Estimated by a model fitted to DFT

| Formula | System | Functional | Result |
|---|---|---|---|
| hafnon (hafnium silicate) | complex formed by Ta on the Hf site and a Si antisite on the Hf site | estimated HSE | complex binding energy ((Si_Hf–Ta_Hf)′′′′′ from Si_Hf′′ + Ta_Hf′′′, positive if bound) -1.15 eV |
| β-silicon nitride | complex formed by Sn on the Si site and Sn on the Si site | ML-predicted HSE | complex binding energy ((Sn_Si–Sn_Si)′′′′ from Sn_Si′′ + Sn_Si′′, positive if bound) -1.24 eV |